Machine-learning estimates, not calculations

Formula  Space group  Case  Functional  Result
wurtzite AlN  No. 186  complex formed by a lithium dopant on an aluminum site and a manganese dopant on an aluminum site  ML-estimated HSE  association energy for Li_Al^- + Mn_Al^+ → (Li_Al-Mn_Al)^0 (energy cost of separating the pair) 1.38 eV
4H-SiC  -  complex formed by a boron dopant on a silicon site and a magnesium dopant on a silicon site  ML-predicted HSE  association energy for B_Si^- + Mg_Si^+ → (B_Si-Mg_Si)^0 (energy cost of separating the pair) 0.87 eV
sapphire (Al2O3)  -  complex formed by a gallium dopant on an aluminum site and a molybdenum dopant on an aluminum site  ML-estimated HSE  association energy for Ga_Al^0 + Mo_Al^3+ → (Ga_Al-Mo_Al)^3+ (energy cost of separating the pair) -0.01 eV
CuAu-I ordered InGaAs2  -  complex formed by a copper dopant on a gallium site and a nitrogen dopant on an arsenic site, an ordered alloy  surrogate HSE  association energy for p-type limit, EF = Ev (energy cost of separating the pair) 0.13 eV
wurtzite BeO  No. 186  complex formed by an oxygen antisite on the beryllium site and a rhenium dopant on a beryllium site  ML-HSE  association energy for O_Be^0 + Re_Be^+ → (O_Be-Re_Be)^+ (energy cost of separating the pair) 1.7 eV
zinc-blende CdTe  F-43m  Sb on Cd's site next to a vacancy of Te  ML-predicted HSE  association energy for neutral defects (energy cost of separating the pair) 0.61 eV
wurtzite GaN  -  complex formed by a carbon dopant on a nitrogen site and a tellurium dopant on a nitrogen site  ML-predicted HSE  association energy for C_N^- + Te_N^+ → (C_N-Te_N)^0 (energy cost of separating the pair) 0.63 eV
rutile SnO2  P42/mnm  Al on Sn's site next to Mg on Sn's site  surrogate HSE  association energy for Al_Sn^0 + Mg_Sn^+ → (Al_Sn-Mg_Sn)^+ (energy cost of separating the pair) 1.01 eV
monoclinic ZrO2  No. 14  complex formed by a nitrogen dopant on an oxygen site and a tin dopant on a zirconium site  surrogate HSE  association energy for neutral defects (energy cost of separating the pair) 0.37 eV
cubic Y2O3  No. 206  complex formed by a beryllium dopant on an yttrium site and a copper dopant on an yttrium site  ML-HSE  association energy for Be_Y^+ + Cu_Y^0 → (Be_Y-Cu_Y)^+ (energy cost of separating the pair) 1.43 eV
diamond-cubic Ge  Fd-3m  Zn on Ge's site next to interstitial Ni  surrogate HSE  association energy for neutral defects (energy cost of separating the pair) 0.74 eV
zinc-blende GaAs  -  complex formed by a magnesium dopant on a gallium site and an interstitial sodium atom  surrogate HSE  association energy for Mg_Ga^- + Na_i^+ → (Mg_Ga-Na_i)^0 (energy cost of separating the pair) 0.39 eV
ferroelectric orthorhombic HfO2  -  complex formed by a lutetium dopant on a hafnium site and a tantalum dopant on a hafnium site  ML-estimated HSE  association energy for Lu_Hf^- + Ta_Hf^0 → (Lu_Hf-Ta_Hf)^- (energy cost of separating the pair) 0.1 eV
HfZrO4  No. 7  complex formed by a silver dopant on a zirconium site and an iron dopant on a zirconium site, an ordered alloy  estimated HSE  association energy for Fermi level at the host's own trapped hole's level (energy cost of separating the pair) 0.2 eV
wurtzite ZnO  -  complex formed by a chlorine dopant on an oxygen site and a phosphorus dopant on an oxygen site  estimated HSE  association energy for Cl_O^+ + P_O^+ → (Cl_O-P_O)^2+ (energy cost of separating the pair) -0.28 eV
Si2N2O  Cmc21  Ba on Si's site next to F on N's site  ML-predicted HSE  association energy for Ba_Si^0 + F_N^2+ → (Ba_Si-F_N)^2+ (energy cost of separating the pair) 2.3 eV